Machine-learning estimates for materials that may not exist (not first-principles results).

Calculations on Al(001) deposited on Mo-terminated MoC(0001) with ML-r2SCAN+rVV10 (remark: this method failed a lab check) yield a work of separation of 4.03 J/m². Calculations on MgSi2O5(100) [C2/c, monoclinic] (from the bulk band edges) with ML-HSE06 yield an ionization energy of 8.15 eV. With ML-r2SCAN+D4, we obtain for Ba2Zn2In [Cmmm] a predicted band gap of 0.00 eV. Calculations on Ga2Br3(11-23) [R-3, rhombohedral] (from the bulk band edges) with ML-r2SCAN+rVV10 yield an ionization energy of 6.13 eV.